formula & functional & remark & predicted Tauc gap [eV] \\
\hline
non-crystalline Ta$_{2}$O$_{5}$-Al$_{2}$O$_{3}$-WO$_{3}$ (21.4 mol% WO$_{3}$ and 14.3 mol% Al$_{2}$O$_{3}$, balance Ta$_{2}$O$_{5}$) & ML-r2SCAN with HSE06's shift & a learned potential made the glass; this method failed a lab check & 4.4 \\